Neither calculated nor measured, every value below is a machine-learned model's estimate of what the named method would find. Some random noise has been added.

The short answer is that the ML-predicted HSE06 neutral complex binding energy for a defect pair in HfO2 (P21/c) with substitutional Sn on the Hf site next to Y at a site normally held by Hf is 0.4 eV.
System: one Se atom in place of a host O atom directly beside one Se atom in place of a host O atom in TiO2 (P42/mnm); functional: ML-predicted HSE06; pairing energy (isolated neutral defects minus neutral pair, positive if bound): 1.3 eV.
The predicted interfacial segregation energy (energy at the preferred interface site, taking the semiconductor interior as zero) for an interface between YSe and Si(001) containing the Te-on-Si substitution (remark: an idealized interface), using ML-predicted r2SCAN, is -1.8 eV.
In this work, the pairwise binding energy for the B interstitial in the first coordination shell of a single Au interstitial in SiGe (remark: all defects neutral) at the ML-predicted HSE06 level is 2.05 eV.
ML-predicted r2SCAN puts the interfacial dopant segregation energy for an extra Fe atom between lattice sites in the interfacial region of Pt3Ga/Si(001) (remark: an idealized interface) at about -1.9 eV.
Within the ML-predicted HSE06 approximation, the neutral-pair binding energy for the nearest-neighbour pair of a single F atom replacing O and an interstitial Fe atom in SnO2 (P42/mnm) takes the value -0.2 eV.
Within the ML-predicted HSE06 approximation, the pair binding strength (energy by which the neutral pair lies below its separate neutral constituents) for monolayer MoS2 containing an added Pt atom on top of the layer and a single Ti adatom as nearest neighbours takes the value about 3.1 eV.
Density functional theory with ML-predicted HSE06 puts the binding energy for the nearest-neighbour pair of Zn on the Al sublattice and S on the O sublattice in rhombohedral LaAlO3 (remark: all defects neutral) at about 0.9 eV.
Evaluating the neutral-pair binding energy for O on the Si sublattice immediately neighbouring the Cu interstitial in SiGe (F-43m) with ML-predicted HSE06 gives about 1.6 eV.
